Estimates, from a fitted model

Columns: ML-estimated volume per atom [Å³/atom]; ML-estimated enthalpy of formation [eV/atom]
As₂O₉Th (Pbca), 16.33 -1.83
Ti₄Th₃Sn₄, 23.6 -0.57
UBi₃Ag₂F₁₇, 14.89 -2.47
PuRh, 19.75 -0.70
PuOs₂Ge₂, 17.63 -0.42
Mg₂ThSe₆, 24.3 -1.33
Y₁₁U₂Fe₄Ag₃Te₁₀, 25.8 -0.98
Rb₄SrU₃O₁₂, 17.09 -3.04
UTlPO (P4/nmm), 20.4 -1.68
Th₁₁Tl₃C₈, 22.3 -0.60
Cs₂U₀.₉La₀.₁As₂O₉, 19.15 -2.28
ThPSe, 23.1 -1.62
La3NpCoBr6, 30.9 -1.79
NpGaPd, 19.67 -0.66
USH₄, 11.57 -0.59
UClO, 18.64 -3.01
Th₄FeGa₆Tc₆, 18.37 -0.43
UZnH₂O₅, 11.80 -2.16
Cs₂U₂Te₃O₁₆, 16.89 -2.07
Th₃Zn₅N₁₁, 13.51 -0.66
Na₀.₅₄U₀.₆₄Mg₀.₄₆Ti₀.₃₆Si₂O₆, 12.19 -3.16
KPuSb2S7 (P21/c), 25.5 -0.85
NaCe2UO6, 14.64 -3.48
NaU2P3H2O13, 13.02 -2.71
KThAgSe3, 28.4 -1.45
TbU3Si8Ir8, 16.38 -0.93
LiSr₂In(ThN₂)₄, 16.28 -1.39
BaUAsO₆F, 15.45 -2.86
BaBeU3Cl4O13, 18.10 -2.59
Th2N2Se0.7Te0.3, 20.3 -2.12
CsUP₂O₇, 16.94 -2.93